Tl2HgNpBr8 in P2/m by ML-r2SCAN+rVV10 -> separation of the two highest valence bands in the VBM spin channel 0.118 eV
SrCuSi2O6 in C2/c by ML-DFT-r2SCAN -> separation of the two highest valence bands in the VBM spin channel 0.007 eV
monoclinic ErAgMgFeO6 in Pc by ML-r2SCAN+U -> separation of the two highest valence bands in the VBM spin channel 0.004 eV
rhombohedral Li4Pb3NpS8 in R-3m by ML-DFT-r2SCAN -> separation of the two highest valence bands in the VBM spin channel 0.155 eV
rhombohedral MnIn2NpCl6 in R3 by ML-r2SCAN+rVV10 -> separation of the two highest valence bands in the VBM spin channel 0.027 eV
triclinic C20H20Br2CuF4O4 in P-1 by ML-r2SCAN+rVV10 -> separation of the two highest valence bands in the VBM spin channel 0.365 eV
C8H18Cl3FeN2S6 in C2 by ML-r2SCAN+U+rVV10 -> separation of the two highest valence bands in the VBM spin channel 0.039 eV
monoclinic Sr2LaMoO6 in C2/m by ML-r2SCAN+U -> separation of the two highest valence bands in the VBM spin channel 1.774 eV
orthorhombic HfIrSeI5 in Cmcm by ML-r2SCAN+rVV10 -> separation of the two highest valence bands in the VBM spin channel 0.039 eV
Ni3Mo2O8(SeO3) in P-1 by ML-r2SCAN+U -> separation of the two highest valence bands in the VBM spin channel 0.026 eV
monoclinic Cs2CrH2F8 in P21/c by ML-r2SCAN+U -> separation of the two highest valence bands in the VBM spin channel 0.005 eV
hexagonal Tl3Cr2I9 in P63/mmc by ML-r2SCAN+U+rVV10 -> separation of the two highest valence bands in the VBM spin channel 0.005 eV
orthorhombic FeCrO(AsO4) in P212121 by ML-r2SCAN+U -> separation of the two highest valence bands in the VBM spin channel 0.000 eV
tetragonal NaAgNp2O2Te2 in P-4m2 by ML-DFT-r2SCAN -> separation of the two highest valence bands in the VBM spin channel 0.006 eV
triclinic NdNaCaFeO6 in P-1 by ML-r2SCAN+U -> separation of the two highest valence bands in the VBM spin channel 0.008 eV
TiV(PS4)2 in C2/m by ML-r2SCAN+U -> separation of the two highest valence bands in the VBM spin channel 0.123 eV